YB3O6 [Ibam] by ML-r²SCAN → electronic part of the relative permittivity (εel) 3.05
ZrTi2O6 [P-31m, trigonal] by ML-r²SCAN → ion-clamped dielectric constant (r²SCAN) 5.97